Machine-learning estimates, not calculations

| Compound | Functional | Remark | Result |
|---|---|---|---|
| R-3m MgB9N(0001) on P-31m SrSb2O6(11-20) | ML-estimated r2SCAN+rVV10 | - | work of interfacial separation 3.27 J/m^2 |
| ZrSi2(001) (Cmcm) deposited on Ir2Si(010) (Pnma) | ML-estimated r2SCAN+rVV10 | - | work of interfacial separation 3.99 J/m^2 |
| TiN(001) deposited on YTaO4(−111) (M′-fergusonite type) | ML-estimated r2SCAN+rVV10 | this method failed a lab check: a work of adhesion's change between two substrates | work of separation (WoS) 1.14 J/m^2 |
| TiTc(100) (Pm-3m) deposited on Ca2PI(0001) (R-3m) | ML-estimated r2SCAN+rVV10 | this method failed a lab check: work of separation | work of interfacial separation 0.61 J/m^2 |
| TiTc(110) (Pm-3m) deposited on CaO(100) (Fm-3m) | ML-estimated r2SCAN+rVV10 | this method failed a lab check: work of separation | work of interfacial separation 0.96 J/m^2 |
| LaSn3(100) (Pm-3m) deposited on V2B3(010) (Cmcm) | ML-estimated r2SCAN+rVV10 | - | work of interfacial separation 3.26 J/m^2 |
| NiSi2(111) (Fm-3m) deposited on Bi2Ru2O7(111) (Fd-3m) | ML-estimated r2SCAN+rVV10 | - | work of interfacial separation 3.5 J/m^2 |
| SrNbO3(100) (Pnma) deposited on LaCuO3(10-14) (R-3c) | ML-estimated r2SCAN+rVV10 | - | work of interfacial separation 5.91 J/m^2 |